Learned estimates of DFT results for materials that may not exist.

ML-r²SCAN predicts that Ba2Sc2Cr2Ag2Se4S5 in Pna2_1, no. 33 has a high-frequency dielectric constant of 7.91.

ML-HSE06 predicts that MgAlNS in C2/m has a high-frequency dielectric constant of 4.21.

ML-r2SCAN and HSE06 predicts that SiAs2Se7 in P2/c, no. 13 has a high-frequency dielectric constant of 5.93.

ML-HSE06 gives NaErO2 in C2/c a high-frequency dielectric constant of 3.28.

ML-HSE06, on the structure from r2SCAN gives K4ThO4 in Ibam, no. 72 an electronic contribution to the relative permittivity at the HSE06 level of 2.70.

ML-HSE06 gives Sc7In21Ga4Te8Se24 in C2/c a high-frequency dielectric constant of 9.3.

ML-r²SCAN gives barium gallate in P2_1, no. 4 a r2SCAN electronic dielectric constant of 3.22.

ML-r²SCAN predicts that germanium carbide in R3m, no. 160 has a high-frequency dielectric constant of 7.31.